{"compound": "B6 Ba6 Cr1 O18 Sc1", "space_group": "R-3, no. 148", "method": "ML-r2SCAN+U", "DOS effective mass m_d* of the conduction band [m0]": 11.8}